Cu migration by the vacancy mechanism in Cu3Ge (Pmmn) (path: the easiest) was studied in ML-r2SCAN on a learned potential's paths, where its migration energy barrier equals 0.5 eV.